{"formula": "Zn3Sb2P4", "sg": "I212121", "xc": "ML-r2SCAN", "vibrational Helmholtz free energy at 200 K [meV atom⁻¹]": 14.3}